Estimates for ideal, clean interfaces

| formula | functional | remark | W_sep [J m-2] |
|---|---|---|---|
| SiC(110) [F-43m]/tetragonal Cu2CdSiTe4(110) interface | ML-r2SCAN+rVV10 | - | 1.1 |
| tetragonal Mo5Si3(101)/hexagonal Zr(10-10) interface | ML-r2SCAN+rVV10 | - | 4.4 |
| hexagonal Co(0001)/hexagonal Ru7B3(11-20) interface | ML-r2SCAN+rVV10 | - | 4.75 |
| WC-type MoP(10-10)/orthorhombic CrB(021) interface | ML-r2SCAN+rVV10 | - | 4.65 |
| orthorhombic HfTe5(010)/β-ZrMo2O8(20-1) interface | ML-r2SCAN+rVV10 | this method failed a lab check: work of separation | 0.32 |
| orthorhombic CuSbS2(100)/chalcopyrite AgAlTe2(110) interface | ML-r2SCAN+rVV10 | - | 0.36 |
| rhombohedral MnTiO3(0001)/hexagonal WSe2(0001) interface | ML-r2SCAN+rVV10 | - | 0.47 |
| Tl(0001)/ruthenium diboride-type OsB2(210) stack | ML-r2SCAN+rVV10 | this method has passed no lab check, and failed one on pairs that react | 1.56 |